# Learned estimates of DFT results for real and hypothetical materials (not simulated directly)

| compound | space group | method | DOS at the Fermi level (SOC included) [per eV per atom] |
|---|---|---|---|
| Zr3Sc3V2Cu2Ni | P4mm | ML-r²SCAN+rVV10 | 0.8 |
| Ca2Ga2Au | #15 | ML-r2SCAN meta-GGA | 0.41 |
| Hf2ZrAl3Cu2Ag4 | P1 | ML-r2SCAN meta-GGA | 0.32 |
| Ca8Ag2Ga | #8 | ML-r2SCAN meta-GGA | 0.7 |
| Hf5ZrMnZn4 | #108 | ML-r2SCAN meta-GGA | 0.56 |
| Sc2Pt3Ba2 | #166 | ML-r2SCAN meta-GGA | 0.64 |
| Pr4Al3GaCu16 | #10 | ML-r2SCAN meta-GGA | 0.48 |
| ordered Ge0.4Sn0.6Pt | #72 | ML-r2SCAN meta-GGA | 0.34 |